At the ML-r2SCAN level, the (10-11) surface of La5Ru3Sc2 (P-6m2) shows an electron work function of 2.7 eV.